Estimates for ideal, clean interfaces

Crystal, Method, Remark, Work of separation [J/m²]
hexagonal Nb2AlC(10-10) grown on cubic GaN(110), ML-predicted r2SCAN+rVV10, this method failed a lab check: work of separation, 2.19